Properties predicted by machine learning for materials that may not exist.

- Zn (Fm-3m), dilute Sc solute: ML-r²SCAN ΔH_sol (elemental solute reference) -1.04 eV
- CdSi3As2Se4 (Pc): ML-r²SCAN shear modulus 20.3 GPa
- BaTe3 (barium tritelluride) (P-421m): ML-HSE high-frequency dielectric constant ε∞ 10.0
- Ga2Zn6La (P4/mmm): ML-r²SCAN E_f -0.30 eV per atom